Approximate values: calculated results with some random noise added.

According to approximate r2SCAN+rVV10 with HSE06 band edges, the valence band offset Ev(CaCO3) − Ev(MoSe2) for rhombohedral CaCO3(0001) on a hexagonal MoSe2(0001) substrate equals about -1.08 eV.
If approximate HSE06 is used for Ca on Ga's site next to P on N's site in wurtzite GaN (P63mc) (remark: Ca_Ga–P_N can rearrange into a lower defect), the resulting metastable (4+/3+) level's depth below the conduction band minimum is 3.05 eV.
The approximate HSE06 metastable (4+/3+) level's depth below the conduction band minimum for a complex of a missing O atom and S substituting for O (VO–SO) in monoclinic hafnium oxide (P21/c, no. 14) (remark: a level of S_O–v_O may be missing) is 3.7 eV.
Approximate r2SCAN predicts the E_bind of the vacancy-impurity complex (attractive if > 0) for v_Ir-mediated Mn_Ir diffusion in Ir (iridium) (Fm-3m, no. 225, fcc) to be about -0.08 eV.
The minimum computed energy of the pair at 3.96 Å relative to the pair at its shortest separation (total charge +2) that approximate r2SCAN assigns to a complex of Cl substituting for O and Cl substituting for O (ClO–ClO) in alpha-alumina (R-3c, no. 167) is 0.4 eV.
The table lists the approximate HSE06 + spin-orbit coupling conduction band offset Ec(AlSb) − Ec(Al0.5625Ga0.4375Sb) for the Ga0.4375Al0.5625Sb/AlSb heterojunction on Al0.5625Ga0.4375Sb(001) as 0.27 eV.
For a system consisting of the In0.25Ga0.75N/GaN(0001) heterostructure with an interfacial N atom replaced by As (2.85 × 10¹⁴ atoms per square centimeter), the approximate r2SCAN E(dopant in In0.25Ga0.75N) − E(dopant in GaN) is -0.15 eV.
Checked the approximate r2SCAN segregation energy normalized by the number of defects for the Mo Σ3(112) GB with a vacancy at the tight site (4× supercell) and got about -0.3 eV.
